Estimated by a model fitted to DFT

With ML-predicted r2SCAN+rVV10, we obtain for perovskite Ti$_{3}$AlC(100) with a trigonal SiTe$_{2}$(01-11) overlayer a work of separation per unit area of 2.1 J m⁻².
Calculations on F-43m InP(100) on F-43m TiNiSn(100) with ML-predicted r2SCAN+rVV10 yield a work of separation per unit area of 3.01 J m⁻².
With ML-predicted r2SCAN+rVV10, we obtain for cubic ZnS(111)B with a hexagonal La(0001) overlayer (remark: this method failed a lab check: work of separation) a work of separation per unit area of 1.99 J m⁻².
Calculations on half-Heusler HoAuSn(110) with a bcc Na(110) overlayer with ML-predicted r2SCAN+rVV10 (remark: this method failed a lab check: work of separation) yield a work of separation per unit area of 1.2 J m⁻².
Calculations on the K-ended KMgF$_{3}$(001)/Cd(0001) interface with ML-predicted r2SCAN+rVV10 (remark: this method failed a lab check: a work of adhesion's change between two substrates) yield an interface separation energy of 0.25 J m⁻².
With ML-predicted r2SCAN+rVV10, we obtain for monoclinic Ga$_{2}$S$_{3}$(010) with a bcc W(100) overlayer (remark: this method failed a lab check: work of separation) a work of separation per unit area of 2.28 J m⁻².
With ML-predicted r2SCAN+rVV10, we obtain for tetragonal TaAs(001) with a tetragonal Ta$_{4}$N$_{5}$(001) overlayer a work of separation per unit area of 3.54 J m⁻².
Calculations on I41md TaAs(001) on Fm-3m Rb2SnCl6(100) with ML-predicted r2SCAN+rVV10 (remark: this method failed a lab check: work of separation) yield a work of separation per unit area of 0.06 J m⁻².
With ML-predicted r2SCAN+rVV10, we obtain for orthorhombic CsPbBr$_{3}$(010) with a cubic FeCo(110) overlayer (remark: this method failed a lab check: work of separation) a work of separation per unit area of 1.06 J m⁻².
With ML-predicted r2SCAN+rVV10, we obtain for cubic Si(111) with a C15 YNi$_{2}$(111) overlayer (remark: this method failed a lab check: work of separation) a work of separation per unit area of 3.31 J m⁻².
Calculations on F-43m ZnTe(110) on C2/m SrBi2O4(100) with ML-predicted r2SCAN+rVV10 yield a work of separation per unit area of 0.38 J m⁻².
Calculations on fluorite-type NiSi$_{2}$(111) with an orthorhombic HfTe$_{5}$(010) overlayer with ML-predicted r2SCAN+rVV10 yield a work of separation per unit area of 0.43 J m⁻².
Calculations on Fm-3m GeTe(100) on Fm-3m SrO(100) with ML-predicted r2SCAN+rVV10 yield a work of separation per unit area of 0.46 J m⁻².
Calculations on Fm-3m ThP(100) on Pm-3m NdCd(100) with ML-predicted r2SCAN+rVV10 yield a work of separation per unit area of 1.75 J m⁻².
Calculations on P6/mmm VB2(10-12) on Pm-3m PrMg(100) with ML-predicted r2SCAN+rVV10 yield a work of separation per unit area of 3.41 J m⁻².
With ML-predicted r2SCAN+rVV10, we obtain for cubic PbS(111) with a hexagonal Re(0001) overlayer (remark: this method failed a lab check: work of separation) a work of separation per unit area of 0.93 J m⁻².
Calculations on cubic InSb(100) with a rock-salt TmN(100) overlayer with ML-predicted r2SCAN+rVV10 yield a work of separation per unit area of 0.75 J m⁻².
Calculations on the corundum-structured In$_{2}$O$_{3}$(01−12)/TiN(001) interface with ML-predicted r2SCAN+rVV10 (remark: this method failed a lab check: a work of adhesion's change between two substrates) yield an interface separation energy of 2.18 J m⁻².
With ML-predicted r2SCAN+rVV10, we obtain for orthorhombic FeSe$_{2}$(101) with a L10 NbIr(100) overlayer (remark: this method failed a lab check: work of separation) a work of separation per unit area of 2.79 J m⁻².
Calculations on cubic SrF$_{2}$(110) with a cubic Nb$_{3}$Al$_{2}$C(110) overlayer with ML-predicted r2SCAN+rVV10 (remark: this method failed a lab check: work of separation) yield a work of separation per unit area of 0.9 J m⁻².
Calculations on Fm-3m NbN(100) on Fm-3m ThN(111) with ML-predicted r2SCAN+rVV10 yield a work of separation per unit area of 2.71 J m⁻².
Calculations on hexagonal YCuO$_{2}$(11-20) with an orthorhombic SiSe$_{2}$(010) overlayer with ML-predicted r2SCAN+rVV10 yield a work of separation per unit area of 0.44 J m⁻².
Calculations on I4/mmm OsAl2(001) on Pa-3 ZnSe2(100) with ML-predicted r2SCAN+rVV10 yield a work of separation per unit area of 1.99 J m⁻².
Calculations on tetragonal HfO$_{2}$(101) with a rhombohedral Ba$_{2}$BiSbO$_{6}$(11-20) overlayer with ML-predicted r2SCAN+rVV10 yield a work of separation per unit area of 1.49 J m⁻².